These calculated values have been blurred a little, so none is exact

Ta on Hf's site next to interstitial H in o-HfO2 in Pca21 was studied in approximate HSE06, where its 0/-1 level, VBM-referenced equals 4.61 eV.
Within approximate HSE06, the nearest-neighbour pair of the C-on-O substitution and Fe at a site normally held by Ga in monoclinic Ga2O3 is found to have a ε(-1/-2) above the valence band maximum of 3.69 eV.